A fitted model's guesses (not simulated directly).

Ba2Nb2O7 (space group Cmc21), (010) face, from the bulk band edges / ML-HSE06 hybrid DFT / ionization energy: 7.69 eV
CdSn2O2Br2 (space group C2/m), (201) face, from the bulk band edges / ML-HSE06 hybrid DFT / ionization energy: 6.04 eV
Sr5As2S2 (space group Cmcm), (001) surface, from the bulk band edges / ML-HSE06 hybrid DFT / ionization energy: 3.07 eV
Bi2O3 (space group C2/m), (100) face, from the bulk band edges / ML-HSE06 hybrid DFT / ionization energy: 5.50 eV
Sn3Se2I2 (space group C2/m), (001) face, from the bulk band edges / ML-r²SCAN+rVV10 / ionization energy: 4.87 eV
K2Na2CeO4 (space group C2/m), (10-1) face, from the bulk band edges / ML-r²SCAN+U / ionization energy: 3.56 eV
Ga2SiTe (space group I-42d), (110) face, from the bulk band edges / ML-HSE06 hybrid DFT / ionization energy: 5.09 eV
Y2CaO4 (space group C2/m), (010) face, from the bulk band edges / ML-HSE06 hybrid DFT / ionization energy: 5.26 eV
Ag3B6O10I (space group Pnma), (102) face, from the bulk band edges / ML-r2SCAN meta-GGA / ionization energy: 6.53 eV
Ca4P6N12Se (space group I-43m), (110) surface, from the bulk band edges / ML-HSE06 hybrid DFT / ionization energy: 6.27 eV
BaHfAs2O8 (space group P-3m1), (10-12) surface, from the bulk band edges / ML-HSE06 hybrid DFT / ionization energy: 8.71 eV
Sc2NbAg9F20 (space group Fm-3m), (110) face, from the bulk band edges / ML-HSE06 hybrid DFT / ionization energy: 7.37 eV
PbVOF5 (space group Pbcm), (110) face, from the bulk band edges / ML-HSE06 hybrid DFT / ionization energy: 9.09 eV
KCuHfSe3 (space group Pnma), (210) face, from the bulk band edges / ML-r2SCAN meta-GGA / ionization energy: 4.35 eV
Mg3Sc7RhW3N6O15 (space group P-1), (111) face, from the bulk band edges / ML-r2SCAN meta-GGA / ionization energy: 5.06 eV
BiScIrO6 (space group Pna21), (110) surface, from the bulk band edges / ML-HSE06 hybrid DFT / ionization energy: 6.54 eV
Ca3(BO3)As (space group P63/mmc), (10-10) face, from the bulk band edges / ML-r2SCAN meta-GGA / ionization energy: 3.98 eV
YSiF7 (space group Pmmn), (121) surface, from the bulk band edges / ML-r2SCAN meta-GGA / ionization energy: 10.50 eV
Na4SnSi2Se6 (space group C2), (001) face, from the bulk band edges / ML-HSE06 hybrid DFT / ionization energy: 4.41 eV
AgGaTeSe (space group Cc), (010) face, from the bulk band edges / ML-HSE06 hybrid DFT / ionization energy: 5.63 eV
C8H12CuN18O6 (space group P-1), (010) face, from the bulk band edges / ML-HSE06 hybrid DFT / ionization energy: 7.47 eV
CsCdZn2(BO3)2F (space group P-31c), (11-20) face, from the bulk band edges / ML-r2SCAN meta-GGA / ionization energy: 6.82 eV
Sr3P14 (space group P21/c), (001) face, from the bulk band edges / ML-r2SCAN meta-GGA / ionization energy: 5.01 eV
Bi2TeS2 (space group P321), (01-11) face, from the bulk band edges / ML-r²SCAN+rVV10 / ionization energy: 5.43 eV